ML-r2SCAN+U gives BeNiAl4O8 [P63mc] a bulk modulus of 228 GPa.

ML-r2SCAN meta-GGA predicts that AsCeN$_{2}$Pa [I4mm] has a bulk modulus of 120 GPa.

ML-r2SCAN+rVV10 gives La$_{8}$NS$_{3}$Se$_{4}$ [R$\bar{3}$m] a bulk modulus of 83 GPa.

ML-r2SCAN+rVV10 predicts that Bi3O3S [R-3] has a bulk modulus of 44.9 GPa.

ML-r2SCAN meta-GGA gives Hf$_{15}$MgSi$_{16}$ [Cm] a bulk modulus of 151 GPa.

ML-r2SCAN meta-GGA gives AlBa$_{2}$Sn$_{2}$ [Ibam] a bulk modulus of 30.1 GPa.

ML-r2SCAN meta-GGA gives Ag$_{6}$CrF$_{12}$ [R$\bar{3}$] a bulk modulus of 63 GPa.

ML-r2SCAN meta-GGA gives InIrZn$_{4}$ [F$\bar{4}$3m] a bulk modulus of 137 GPa.

ML-r2SCAN meta-GGA gives IrTi$_{4}$Zn [C2/m] a bulk modulus of 152 GPa.

ML-r2SCAN meta-GGA gives Br$_{2}$Hg$_{2}$Te$_{2}$Zn [I4/mmm] a bulk modulus of 21.1 GPa.

ML-r2SCAN meta-GGA gives ZrNi2Au3 [I4/mmm] a bulk modulus of 170 GPa.

ML-r2SCAN meta-GGA gives Ce$_{12}$CsO$_{24}$ [Pm] a bulk modulus of 136 GPa.